Machine-learning estimates for real and hypothetical materials (not simulated directly).

When K$_{8}$AuI$_{3}$Br$_{4}$ in R$\bar{3}$m, No. 166 is calculated with ML-r²SCAN+rVV10, the hole effective mass is 5.5 m_0.

We ran ML-r²SCAN on the Cu–Al antisite pair in TmCu2Al in Fm-3m (charge: 0) and found that its ΔE for site exchange of a nearby atom pair is 1.16 eV.